ML estimates for real and hypothetical materials

| compound | space group | case | functional | remark | result |
|---|---|---|---|---|---|
| Sn₂O(SO₄) | #114 | Sb_Sn, growth conditions giving the lowest defect formation energy | ML-r2SCAN with HSE06 band edges | further charges may be stable | formation energy with Fermi level in mid gap 0.8 eV |
| SrCaZnP₂ | #36 | Pᵢ, growth conditions giving the lowest defect formation energy | ML-r2SCAN with HSE06 band edges | further charges may be stable | formation energy with Fermi level in mid gap 2.0 eV |
| As₁₆PtW₇Se₃₇S₃ | #63 | Hᵢ | an ML model of the study of a defect (r2SCAN+rVV10, against HSE06's band edges) | further charges may be stable | defect's formation energy in mid-gap, under the growth that favours it 1.1 eV |
| Sb₂Te₃ | #166 | C_Sb | an ML model of the study of a defect (r2SCAN+rVV10, against HSE06's band edges) | further charges may be stable | defect's formation energy in mid-gap, under the growth that favours it 2.6 eV |
| Cs₃BO₃ | #55 | Ba_Cs, growth conditions giving the lowest defect formation energy | ML-r2SCAN with HSE06 band edges | further charges may be stable | formation energy with Fermi level in mid gap -0.1 eV |
| InGeSe | #166 | O_Se, growth conditions giving the lowest defect formation energy | ML-r2SCAN+rVV10 with HSE06 band edges | further charges may be stable | formation energy with Fermi level in mid gap 0.8 eV |
| Ag8GeS6 | Pna21 | interstitial H, in the growth that favours it most | ML-r2SCAN with HSE06 band edges | further charges may be stable | formation energy with Fermi level in mid gap 0.9 eV |
| Ba2Sc2(Al2O5)(AlO3)2 | C2/c | Ba on Sc's site, in the growth that favours it most | ML-r2SCAN with HSE06 band edges | further charges may be stable | formation energy with Fermi level in mid gap 2.0 eV |